Estimated by a model fitted to DFT

crystal & functional & remark & W$_{sep}$ [J/m²] \\
\hline
cubic ZrO$_{2}$(110)/LiAlSi(110) & estimated r2SCAN+rVV10 & - & 1.4 \\
Pnnm CrB4(001) on P63mc ZnO(10-10) & estimated r2SCAN+rVV10 & this method failed a lab check: work of separation & 2.2 \\
P63/mmc V2AlC(0001) on P21/m HfS3(001) & estimated r2SCAN+rVV10 & this method failed a lab check: work of separation & 3.4 \\
NdAlO$_{3}$(10-14)/LiI(100) & estimated r2SCAN+rVV10 & - & 0.6 \\
Ir$_{3}$Si(110)/Ca$_{2}$Ge(001) & estimated r2SCAN+rVV10 & this method failed a lab check: work of separation & 3 \\
CuAu(101) on top of NbB(111) & estimated r2SCAN+rVV10 & this method has passed no lab check, and failed one on pairs that react & 3.2 \\
Pa(110)/ScB$_{2}$(10-11) & estimated r2SCAN+rVV10 & - & 3.5 \\
Bi(0001) on CeO2(110) (fluorite structure) & estimated r2SCAN+rVV10 & this method failed a lab check: a work of adhesion's change between two substrates & 0.5 \\
hexagonal Co(10-10)/Y$_{2}$S$_{3}$(10-1) & estimated r2SCAN+rVV10 & this method failed a lab check: work of separation & 1.5 \\
Cu$_{3}$Sn(001)/BaZnOS(010) & estimated r2SCAN+rVV10 & this method failed a lab check: work of separation & 0.6 \\
Pnnm CuSe2(010) on P3221 SiO2(10-10) & estimated r2SCAN+rVV10 & this method failed a lab check: work of separation & 1.3 \\
TaMoN(001)/Hf$_{2}$Si(211) & estimated r2SCAN+rVV10 & - & 2.5 \\
LaCu$_{2}$(10-10)/LaRh$_{2}$(110) & estimated r2SCAN+rVV10 & - & 3.2 \\
P-3m1 BaMg2Sb2(0001) on Pm-3m TlBr(100) & estimated r2SCAN+rVV10 & - & 0.4 \\
Cmce P(010) on Ibam Ba2ZnAs2(010) & estimated r2SCAN+rVV10 & - & 0.6 \\
W$_{2}$C(101)/Nb$_{3}$Ge(111) & estimated r2SCAN+rVV10 & - & 5.2 \\